Estimates, from a fitted model

For each compound: ML-estimated volume per atom [Å³ per atom]; ML-estimated melting point [K]; ML-estimated highest phonon frequency [wavenumbers]
N2BrO 19.7, 261, 1700
LiH2ClS 15.9, 451, 2300
Zr11H10N2 12.4, 1628, 1200
Tl3CoF5 18.1, 794, 400
Ga2Ge4Pb3Se14 26, 965, 320
AsH4NBr6 22, 338, 1900
AlAs0.3Sb0.7 27, 1384, 360
Rb2V2CuAs2O12 14.9, 1102, 1000
LuAs4O8 15.6, 917, 870
BaH2AsCO5 12.6, 866, 2400
Pt5Si2 [C2/c, #15] 14.5, 1505, 410
EuIn5 27, 792, 150
AlB4H9NCl5 14.9, 377, 2800
Ga2WSe2O10 12.8, 1046, 960
NaH4BrO2 13.1, 528, 3200
B4Ni2O11Sc2 9.2, 1764, 1300
Mg2Cu5P4H2O18 10.6, 1261, 2000
Sr2CuSi2O7 13.8, 1847, 1000
Mn3As6O11 15.0, 963, 800
Ba4PBiO 34, 1482, 300
YbSiRu2 15.3, 1980, 360
SrRuBr6 31, 644, 260
TeBi3W9PCl2 20, 1545, 430
Cs6PbS5 39, 961, 310
SrBSi4N5O3 11.7, 1825, 1300
Dy4NiGa12 18.3, 1291, 250
Pb3SeI3Br 35, 785, 140
Ag2AsFO3 14.1, 854, 870
Si2TeF6 18.7, 532, 900
Ba0.6La1.4YbRuO6 13.8, 2035, 720
NaAsS1.95Se0.05 23, 700, 390
CsSP2.97V0.03O11 15.3, 812, 1500